crystal & symmetry & functional & Young's modulus [GPa] \\
\hline
ScHf$_2$Sb$_2$PtSnBiTe & Imm2 & ML-r2SCAN meta-GGA & 123 \\